To the reader: each result here is what a machine-learned model estimates the named functional would give, not a calculation or measurement. Some random noise has been added.

What does estimated HSE06 give for the binding energy (neutral pair relative to its separate neutral parts, positive if bound) of GaAs with the Ti-on-Ga substitution sitting right next to Y substituting for Ga? 0.39 eV.
With the estimated HSE06 functional, the pair binding energy for a complex of an extra Cu atom on the monolayer and a single C adatom at nearest-neighbour separation in monolayer MoSe2 (remark: all defects neutral) works out to 2.15 eV.
For the defect-pair binding energy for a defect pair in ZnO (P63mc) with a single B interstitial next to a single Pd atom replacing Zn (remark: all defects neutral), the estimated HSE06 value is about 3.7 eV.
For a pair of adjacent defects in GaAs (F-43m) comprising the Li interstitial and S occupying one As site, estimated HSE06 gives the defect-pair binding energy (all species neutral, positive for attraction) as about 0.4 eV.
The estimated HSE06 neutral-pair binding energy (positive when the pair is more stable than its separate neutral parts) for P occupying one O site and a single F interstitial in adjacent positions in the ZrO2 (P21/c) lattice is about 2.45 eV.
System: the Cu_Mo substitutional defect adjacent to an added Cu atom on top of the layer in monolayer MoS2; functional: estimated HSE06; binding energy (cost of moving the two defects far apart, all species neutral): 2.6 eV.
Turning to the P-on-S substitution in the first coordination shell of interstitial Ag in WS2 (P63/mmc), the estimated HSE06 binding energy (separated minus paired, all defects neutral) amounts to about 1.7 eV.
In this work, the pair binding energy (neutral charge states, negative if unbound) for HfZrO4 (Pc) containing a single F atom replacing O and the Mn_i defect as nearest neighbours at the estimated HSE06 level is about 0.1 eV.
